Approximate values from a learned model for known or invented materials (not simulated directly):

ML-r²SCAN gives Cs3Ca6Pd6Br15F14 in Imma (at 300 K) an anharmonic phonon linewidth as a percentage of phonon frequency (weighted by heat capacity) of 5.20.
ML-r²SCAN predicts that SrZn2Al2N4 in Cm (T = 300 K) has an anharmonic phonon linewidth as a percentage of phonon frequency (weighted by heat capacity) of 1.38.
ML-r²SCAN gives CuLa2Si3O10 in P-1 (T = 300 K) an anharmonic phonon linewidth as a percentage of phonon frequency (weighted by heat capacity) of 2.41.
ML-r²SCAN predicts that PdAuF5 in P-1 (T = 300 K) has an anharmonic phonon linewidth as a percentage of phonon frequency (weighted by heat capacity) of 5.30.